Estimated by a model fitted to DFT

ML-predicted r2SCAN+rVV10 run on R-3m B13C2(0001) deposited on P-3m1 silicon ditelluride (0001) finished: work of separation = 1.7 J/m²
ML-predicted r2SCAN+rVV10 run on P63/mmc MoS2(0001) on I-42d CuBSe2(101) finished: work of separation = 0.4 J/m²